## C49 HfGe$_2$ (010)/rhombohedral Ga$_2$O$_3$ (0001) interface
ML-r²SCAN+rVV10 results
remark: this method failed a lab check
work of separation: 2.0 J/m²

## cubic antiperovskite K$_3$OI (100)/fcc Cu (100) interface, fit 3
ML-r²SCAN+rVV10 results
remark: this method failed a lab check
work of separation: 1.4 J/m²

## Pnma TcP3(100) on Fdd2 Ag2O3(010)
ML-r²SCAN+rVV10 results
remark: this method failed a lab check
work of separation: 5.6 J/m²

## β-Ta$_2$N (0001)/α-GaGeTe (0001) interface
ML-r²SCAN+rVV10 results
remark: this method failed a lab check
work of separation: 1.7 J/m²

## body-centered cubic Na (100)/face-centered cubic Au (111) interface, fit 2
ML-r²SCAN+rVV10 results
remark: this method failed a lab check
work of separation: 1.6 J/m²

## R-3m KLaS2(10-14) on Pm-3m MgAu(110)
ML-r²SCAN+rVV10 results
remark: this method failed a lab check
work of separation: 0.8 J/m²

## cubic AlAs (110)/cubic BaNbO$_3$ (100) interface
ML-r²SCAN+rVV10 results
remark: this method failed a lab check
work of separation: 1.1 J/m²

## fcc Ni (100)/tetragonal SnF$_4$ (001) interface, fit 2
ML-r²SCAN+rVV10 results
remark: this method failed a lab check
work of separation: 0.7 J/m²

## tetragonal AgLaOS (102)/orthorhombic RuP$_2$ (101) interface
ML-r²SCAN+rVV10 results
remark: this method failed a lab check
work of separation: 1.5 J/m²

## Fm-3m ErAs(100) on P3221 SiO2(10-10), fit 3
ML-r²SCAN+rVV10 results
remark: this method failed a lab check
work of separation: 1.8 J/m²

## tetragonal CuAl$_2$ (110)/monoclinic HfSe$_3$ (001) interface
ML-r²SCAN+rVV10 results
remark: this method failed a lab check
work of separation: 0.9 J/m²

## Ibam SiS2(110) on I-4 BAsO4(100)
ML-r²SCAN+rVV10 results
remark: this method failed a lab check
work of separation: 0.1 J/m²

## tetragonal Ba$_2$Nb$_5$O$_9$ (001)/trigonal SrMg$_2$Sb$_2$ (0001) interface
ML-r²SCAN+rVV10 results
remark: this method failed a lab check
work of separation: 1.1 J/m²

## Pm-3m RuAl(110) on Pbam Pb3O4(100)
ML-r²SCAN+rVV10 results
remark: this method failed a lab check
work of separation: 2.3 J/m²

## orthorhombic FeSe$_2$ (010)/cubic Ag$_2$O (110) interface
ML-r²SCAN+rVV10 results
remark: this method failed a lab check
work of separation: 1.1 J/m²

## tetragonal CuAl$_2$ (110)/trigonal BaMg$_2$Bi$_2$ (0001) interface
ML-r²SCAN+rVV10 results
remark: this method failed a lab check
work of separation: 1.1 J/m²

## CrB-type NiB (010)/orthorhombic RuSb$_2$ (101) interface, fit 3
ML-r²SCAN+rVV10 results
remark: this method failed a lab check
work of separation: 2.1 J/m²

## face-centered cubic Au (111)/tetragonal CdZnTe$_2$ (112) [zincblende (110)] interface
ML-r²SCAN+rVV10 results
remark: this method failed a lab check
work of separation: 0.9 J/m²

## L12-ordered CuAu$_3$ (110)/cubic LaAlO$_3$ (100) interface, fit 2
ML-r²SCAN+rVV10 results
remark: this method failed a lab check
work of separation: 1.5 J/m²

## rhombohedral Bi$_3$Se$_4$ (0001)/orthorhombic SnWO$_4$ (010) interface
ML-r²SCAN+rVV10 results
remark: this method failed a lab check
work of separation: 0.3 J/m²

## rhombohedral MnTiO$_3$ (0001)/orthorhombic Ag$_5$SbS$_4$ (110) interface
ML-r²SCAN+rVV10 results
remark: this method failed a lab check
work of separation: 0.7 J/m²

## Im-3m Li(100) on P21/m TiSe3(001)
ML-r²SCAN+rVV10 results
remark: this method failed a lab check
work of separation: 2.1 J/m²

## tetragonal Rb$_2$HgO$_2$ (001)/columbite-type MgNb$_2$O$_6$ (010) interface
ML-r²SCAN+rVV10 results
remark: this method failed a lab check
work of separation: 0.5 J/m²

## orthorhombic RuB$_2$ (001)/cubic MgS (100) interface
ML-r²SCAN+rVV10 results
remark: this method failed a lab check
work of separation: 1.3 J/m²

## orthorhombic PrScO$_3$ (001)/cubic Ge (110) interface
ML-r²SCAN+rVV10 results
remark: this method failed a lab check
work of separation: 1.5 J/m²

## tetragonal Nb$_5$Ge$_3$ (110)/cubic ScPdSb (110) interface
ML-r²SCAN+rVV10 results
remark: this method failed a lab check
work of separation: 2.8 J/m²

## hexagonal Co (0001)/rhombohedral Bi$_2$Se$_3$ (0001) interface
ML-r²SCAN+rVV10 results
remark: this method failed a lab check
work of separation: 1.3 J/m²

## I4/mmm Sr2TiO4(001) on Fm-3m CaTe(100), fit 2
ML-r²SCAN+rVV10 results
remark: this method failed a lab check
work of separation: 0.6 J/m²

## hexagonal Ti (10-10)/bixbyite Gd$_2$O$_3$ (110) interface
ML-r²SCAN+rVV10 results
remark: this method failed a lab check
work of separation: 2.4 J/m²

## trigonal CaCd$_2$As$_2$ (10-11)/tetragonal PrOI (001) interface
ML-r²SCAN+rVV10 results
remark: this method failed a lab check
work of separation: 0.3 J/m²

## Im-3m Na(110) on I-42d CuGaSe2(101)
ML-r²SCAN+rVV10 results
remark: this method failed a lab check
work of separation: 1.1 J/m²

## tetragonal XeIF$_7$ (110)/cubic SiGe (110) interface
ML-r²SCAN+rVV10 results
remark: this method failed a lab check
work of separation: 2.7 J/m²